Properties predicted by machine learning for real and hypothetical materials

LaAlO3–BiScO3 heterointerface, strained to SrTi0.25Ge0.75O3 (001) by an ML model of a dielectric-dependent hybrid + spin-orbit coupling (remark: this method failed a lab check) => electron barrier from the first layer into the second -0.99 eV
Bi0.5La0.5YO3–KNbO3 heterointerface, strained to KTaO3 (001) by an ML model of a dielectric-dependent hybrid + spin-orbit coupling (remark: this method failed a lab check) => electron barrier from the first layer into the second -2.01 eV
PbTiO3–KNb0.25Ta0.75O3 heterointerface, strained to CaHf0.75Ge0.25O3 (001) by an ML model of a dielectric-dependent hybrid + spin-orbit coupling (remark: this method failed a lab check) => electron barrier from the first layer into the second -0.07 eV
β-In0.5Al0.5GaO3–β-Ga1.5Al0.5O3 heterointerface, strained to β-Al0.25In0.5Ga1.25O3 (010) by an ML model of a dielectric-dependent hybrid + spin-orbit coupling (remark: this method failed a lab check) => electron barrier from the first layer into the second 0.40 eV
β-Al1.25In0.5Ga0.25O3–β-Al0.5In0.25Ga1.25O3 heterointerface, strained to β-Al0.5Ga1.5O3 (010) by an ML model of a dielectric-dependent hybrid + spin-orbit coupling (remark: this method failed a lab check) => electron barrier from the first layer into the second -0.14 eV
Bi0.5La0.5GaO3–PbTiO3 heterointerface, strained to PbTiO3 (001) by an ML model of a dielectric-dependent hybrid + spin-orbit coupling (remark: this method failed a lab check) => electron barrier from the first layer into the second -1.21 eV
β-Ga0.5Al1.5O3–β-Ga0.75Al1.25O3 heterointerface, strained to β-AlScO3 (010) by an ML model of a dielectric-dependent hybrid + spin-orbit coupling (remark: this method failed a lab check) => electron barrier from the first layer into the second -0.19 eV
β-Al0.75In0.5Ga0.75O3–β-Al1.25In0.5Ga0.25O3 heterointerface, strained to β-Al0.5Ga1.5O3 (001) by an ML model of a dielectric-dependent hybrid + spin-orbit coupling (remark: this method failed a lab check) => electron barrier from the first layer into the second 0.41 eV
SrSn0.75Ti0.25O3/PbSn0.5Ti0.5O3 on SrHfO3(001) by an ML model of a dielectric-dependent hybrid + spin-orbit coupling (remark: this method failed a lab check) => electron barrier from the first layer into the second -0.61 eV
Bi0.5Y0.5ScO3–KNb0.5Ta0.5O3 heterointerface, strained to SrTiO3 (001) by an ML model of a dielectric-dependent hybrid + spin-orbit coupling (remark: this method failed a lab check) => electron barrier from the first layer into the second -1.90 eV
NaTa0.25Nb0.75O3/CaTiO3 on PrScO3(001) by an ML model of a dielectric-dependent hybrid + spin-orbit coupling (remark: this method failed a lab check) => electron barrier from the first layer into the second 0.41 eV
β-AlGaO3–β-Al0.75In0.5Ga0.75O3 heterointerface, strained to β-Al0.25In0.25Ga1.5O3 (010) by an ML model of a dielectric-dependent hybrid + spin-orbit coupling (remark: this method failed a lab check) => electron barrier from the first layer into the second -1.05 eV